Surrogate-model predictions

orthorhombic hafnia (HfO2) (Pca21), pair made of a B-on-Hf substitution and a missing Hf atom by surrogate hybrid DFT (HSE06) (remark: shallow levels aren't counted) -> transition level above valence band (-2/-3) 1.91 eV